Neural-network predictions for possibly hypothetical materials.

ML-r2SCAN+rVV10 gives tetragonal AlCu₂AgTe₄ (No. 121) an absorptive part of the interband relative permittivity at 5 eV of 8.44.
ML-r2SCAN+U predicts that monoclinic Zr₂Si₂Ni₅O₁₅ (No. 14) has a ferromagnetic stabilization energy relative to the lowest competing magnetic order of -2 meV per magnetic atom.